Machine-learning estimates, not calculations

ML-HSE gives C on O's site next to Mo on Hf's site in HfO2 [Pca21] an E$_{bind}$ ($\mathrm{C_{O}}$ (q = +3) + $\mathrm{Mo_{Hf}}$ (q = +1) -> ($\mathrm{C_{O}}$-$\mathrm{Mo_{Hf}}$) (q = +4), positive = bound) of 0.84 eV.

ML-predicted HSE gives a phosphorus–nitrogen defect pair (PTi–NO) in rutile TiO$_2$ [P4$_2$/mnm] an E$_{bind}$ (neutral pair from neutral constituents, positive = bound) of 2.21 eV.

ML-estimated HSE predicts that a nitrogen–beryllium defect pair ($\mathrm{N_{i}}$–$\mathrm{Be_{Si}}$) in 4H-SiC [P6$_3$mc] has an E$_{bind}$ (neutral pair from neutral constituents, positive = bound) of 3.46 eV.

estimated HSE predicts that As on Al's site next to Se on O's site in alpha-Al2O3 [R-3c] has an E$_{bind}$ ($\mathrm{As_{Al}}$ (q = +2) + $\mathrm{Se_{O}}$ (q = 0) -> ($\mathrm{As_{Al}}$-$\mathrm{Se_{O}}$) (q = +2), positive = bound) of 0.96 eV.

ML-estimated HSE predicts that a gallium–calcium defect pair (GaSn–CaSn) in rutile SnO$_2$ has an E$_{bind}$ ($\mathrm{Ca_{Sn}}$ (q = 0) + $\mathrm{Ga_{Sn}}$ (q = 0) -> ($\mathrm{Ca_{Sn}}$-$\mathrm{Ga_{Sn}}$) (q = 0), positive = bound) of 1.13 eV.

ML-HSE predicts that a fluorine–chlorine defect pair ($\mathrm{F_{i}}$–$\mathrm{Cl_{Si}}$) in diamond cubic Si [Fd$\bar{3}$m] has an E$_{bind}$ (neutral pair from neutral constituents, positive = bound) of 2.43 eV.

ML-estimated HSE gives a vacancy–zinc defect pair (VO–ZnY) in cubic Y$_2$O$_3$ [Ia$\bar{3}$] an E$_{bind}$ (neutral pair from neutral constituents, positive = bound) of 4.13 eV.

surrogate HSE predicts that a vacancy–arsenic defect pair (VN–AsN) in wurtzite AlN has an E$_{bind}$ ($\mathrm{As_{N}}$ (q = 0) + $\mathrm{Va_{N}}$ (q = 0) -> ($\mathrm{As_{N}}$-$\mathrm{Va_{N}}$) (q = 0), positive = bound) of 0.94 eV.

surrogate HSE predicts that a zirconium–titanium defect pair (ZrGa–TiGa) in alpha-GaN has an E$_{bind}$ (neutral pair from neutral constituents, positive = bound) of 0.18 eV.

ML-estimated HSE gives a calcium–arsenic defect pair (CaCe–AsO) in ceria (CeO$_2$) an E$_{bind}$ ($\mathrm{As_{O}}$ (q = +5) + $\mathrm{Ca_{Ce}}$ (q = -2) -> ($\mathrm{As_{O}}$-$\mathrm{Ca_{Ce}}$) (q = +3), positive = bound) of 2.45 eV.

surrogate HSE predicts that Ga on In's site next to La on In's site in bixbyite In2O3 [Ia-3] has an E$_{bind}$ (neutral pair from neutral constituents, positive = bound) of 0.16 eV.

ML-estimated HSE predicts that a carbon–titanium defect pair ($\mathrm{C_{i}}$–$\mathrm{Ti_{Ga}}$) in β-Ga$_2$O$_3$ [C2/m] has an E$_{bind}$ (neutral pair from neutral constituents, positive = bound) of 0.34 eV.

estimated HSE gives a vacancy–niobium defect pair (VO–NbHf) in HfSiO$_4$ [I4$_1$/amd] an E$_{bind}$ ($\mathrm{Nb_{Hf}}$ (q = -1) + $\mathrm{Va_{O}}$ (q = 0) -> ($\mathrm{Nb_{Hf}}$-$\mathrm{Va_{O}}$) (q = -1), positive = bound) of 0.75 eV.

ML-predicted HSE predicts that a silicon–oxygen defect pair (SiGe–OGe) in diamond-cubic Ge has an E$_{bind}$ ($\mathrm{O_{Ge}}$ (q = +1) + $\mathrm{Si_{Ge}}$ (q = 0) -> ($\mathrm{O_{Ge}}$-$\mathrm{Si_{Ge}}$) (q = +1), positive = bound) of 0.36 eV.

ML-estimated HSE gives a potassium–oxygen defect pair ($\mathrm{K_{i}}$–$\mathrm{O_{Sb}}$) in GaSb-I an E$_{bind}$ (neutral pair from neutral constituents, positive = bound) of 1.13 eV.

surrogate HSE gives a gallium–cadmium defect pair (GaO–CdSc) in cubic Sc$_2$O$_3$ [Ia$\bar{3}$] an E$_{bind}$ (neutral pair from neutral constituents, positive = bound) of 3.15 eV.

ML-predicted HSE gives a phosphorus–calcium defect pair (PSi–CaSi) in α-quartz SiO$_2$ [P3$_2$21] an E$_{bind}$ ($\mathrm{Ca_{Si}}$ (q = +1) + $\mathrm{P_{Si}}$ (q = +1) -> ($\mathrm{Ca_{Si}}$-$\mathrm{P_{Si}}$) (q = +2), positive = bound) of 0.4 eV.

ML-predicted HSE gives a germanium–copper defect pair (GeZn–CuZn) in wurtzite ZnO an E$_{bind}$ ($\mathrm{Cu_{Zn}}$ (q = 0) + $\mathrm{Ge_{Zn}}$ (q = +2) -> ($\mathrm{Cu_{Zn}}$-$\mathrm{Ge_{Zn}}$) (q = +2), positive = bound) of 0.2 eV.

ML-estimated HSE predicts that a vacancy–potassium defect pair (VO–KSi) in sinoite (Si$_2$N$_2$O) has an E$_{bind}$ ($\mathrm{K_{Si}}$ (q = -1) + $\mathrm{Va_{O}}$ (q = 0) -> ($\mathrm{K_{Si}}$-$\mathrm{Va_{O}}$) (q = -1), positive = bound) of 3.97 eV.

estimated HSE gives interstitial H next to interstitial K in cubic BAs [F-43m] an E$_{bind}$ (neutral pair from neutral constituents, positive = bound) of 1.92 eV.

ML-predicted HSE predicts that a titanium–gallium defect pair (TiMo–GaMo) in 2H-MoS$_2$ [P6$_3$/mmc] has an E$_{bind}$ ($\mathrm{Ga_{Mo}}$ (q = -2) + $\mathrm{Ti_{Mo}}$ (q = -1) -> ($\mathrm{Ga_{Mo}}$-$\mathrm{Ti_{Mo}}$) (q = -3), positive = bound) of -0.41 eV.

estimated HSE gives Re on Si's site next to interstitial Mn in beta-Si3N4 [P63/m] an E$_{bind}$ (E$_F$ = E$_v$ + E$_g$/2, positive = bound) of 1.32 eV.

surrogate HSE predicts that Cd on Zr's site next to Ti on Hf's site in HfZrO4 [Pc] (an ordered alloy) has an E$_{bind}$ ($\mathrm{Cd_{Zr}}$ (q = -2) + $\mathrm{Ti_{Hf}}$ (q = -2) -> ($\mathrm{Cd_{Zr}}$-$\mathrm{Ti_{Hf}}$) (q = -4), positive = bound) of -0.45 eV.

ML-predicted HSE predicts that an yttrium–strontium defect pair (YGa–SrIn) in CuAu-type InGaAs$_2$ (an ordered alloy) has an E$_{bind}$ ($\mathrm{Sr_{In}}$ (q = -1) + $\mathrm{Y_{Ga}}$ (q = 0) -> ($\mathrm{Sr_{In}}$-$\mathrm{Y_{Ga}}$) (q = -1), positive = bound) of -0.13 eV.